Please note that all values here are machine-learned estimates of the indicated method's results, not actual calculations or measurements. Some random noise has been added.

Density functional theory with ML-estimated HSE06 puts the pair dissociation energy (energy needed to split the neutral pair into isolated neutral defects) for Br substituting for Ge directly beside one Cd atom in place of a host Ge atom in germanium at about 2.14 eV.
In this work, the pair binding energy (neutral charge states, negative if unbound) for a defect pair in 3C-SiC with the Fe-on-Si substitution next to Na on the Si sublattice at the ML-estimated HSE06 level is 1.4 eV.
Using ML-estimated r2SCAN, we find that the relaxed adhesion energy (work per area to split the interface, minimized over which surface keeps the impurity) for Sn(100) on Co-ended FeSi-type CoSi(111) with Al at an areal density of 9.0 nm^-2 trapped beneath the film (remark: not checked against measurements) is 1.0 J/m2.
Going by ML-estimated HSE06, the defect-pair binding energy for a complex of an extra vanadium atom on the monolayer and one Ge atom in place of a host Te atom at nearest-neighbour separation in monolayer MoTe2 (remark: all defects neutral) should be 1.5 eV.
With ML-estimated HSE06, the neutral-pair binding energy for an interstitial O atom in the first coordination shell of P occupying one O site in BeO is 3.57 eV.
ML-estimated r2SCAN | a substitutional Sn atom where Co (hcp) meets Ge(110) (remark: an idealized interface) | interfacial segregation energy (energy at the preferred interface site, taking the semiconductor interior as zero) | about -0.6 eV
Result for substitutional As on the Cd site paired with a single Cd vacancy at nearest-neighbour distance in zinc-blende CdTe, ML-estimated HSE06 level, association energy (energy released on pairing, with all species neutral): about 1.54 eV.
Going by ML-estimated HSE06, the defect-pair binding energy for SiGe, ordered as zinc blende (the real alloy is random) with substitutional Mg on the Ge site sitting right next to the Zn_i defect (remark: all defects neutral) should be 2.3 eV.
According to ML-estimated r2SCAN, the relaxed film-substrate work of separation for the Ga(010)/bixbyite-type Y2O3(110) junction incorporating H at a dose of 1.1e15 cm^-2 (remark: not checked against measurements) equals 0.7 J/m².
